A fitted model's guesses.

Calculations on Zr2CoIr3Zn4 (P-4m2) with ML-r2SCAN meta-GGA yield an ε_2 at 3 eV excluding the intraband (Drude) term of 16.9.
With ML-r2SCAN meta-GGA, we obtain for B6NbTa4 (Cmmm) an ε_2 at 3 eV excluding the intraband (Drude) term of 14.3.
Calculations on As2Co9Ti (P4/mmm) with ML-r2SCAN meta-GGA yield an ε_2 at 3 eV excluding the intraband (Drude) term of 18.1.
With ML-r2SCAN meta-GGA, we obtain for CuMgV (P-62m) an ε_2 at 3 eV excluding the intraband (Drude) term of 13.4.
Calculations on Mg5PtIn4 (P4/mmm) with ML-r2SCAN meta-GGA yield an ε_2 at 3 eV excluding the intraband (Drude) term of 7.43.
Calculations on Cu10Fe7TaZr6 (P-4m2) with ML-r2SCAN meta-GGA yield an ε_2 at 3 eV excluding the intraband (Drude) term of 15.7.
Calculations on Al3Fe2Mn9Nb2Ru16 (Pmmm) with ML-r2SCAN meta-GGA yield an ε_2 at 3 eV excluding the intraband (Drude) term of 25.8.
With ML-r2SCAN meta-GGA, we obtain for BaN2V7 (P4/nmm) an ε_2 at 3 eV excluding the intraband (Drude) term of 15.5.
With ML-r2SCAN meta-GGA, we obtain for ordered HfNi2In0.5Ga0.5 (P-3m1) an ε_2 at 3 eV excluding the intraband (Drude) term of 14.8.
With ML-r2SCAN meta-GGA, we obtain for MoNi4Os (Cmmm) an ε_2 at 3 eV excluding the intraband (Drude) term of 21.8.
Calculations on Ag12Al2LaSr3 (Fm-3m) with ML-r2SCAN meta-GGA yield an ε_2 at 3 eV excluding the intraband (Drude) term of 5.08.
With ML-r2SCAN meta-GGA, we obtain for AlMnSc2 (P4/mmm) an ε_2 at 3 eV excluding the intraband (Drude) term of 12.4.